Rough figures, taken from calculations and perturbed at random

Calculations on a single S atom replacing O immediately neighbouring the Zr-on-Si substitution in quartz (SiO2) [P3221] with approximate HSE06 (remark: the host may rearrange around S_O–Zr_Si(+2); S_O(+2) may not be converged; the host may rearrange around S_O(+2)) yield a binding energy associated with S_O(+2) + Zr_Si(0) → S_O–Zr_Si(+2) of 2.6 eV.

Calculations on Ge on Si's site next to Ti on Si's site in β-Si3N4 with approximate HSE06 yield a binding energy (positive if they attract) (Ge_Si(0) + Ti_Si(0) → Ge_Si–Ti_Si(0)) of -0.05 eV.

Calculations on Al occupying one Hf site next to the H interstitial in HfZrO4 [Pc] (an ordered alloy) with approximate HSE06 (remark: the host may rearrange around Al_Hf(+1)) yield a pair binding energy for a Fermi level at the host's own trapped hole's level of 0.04 eV.

Calculations on a F vacancy next to a F vacancy in fluorite CaF2 with approximate HSE06 yield a pair binding energy at total charge -1 of 0.53 eV.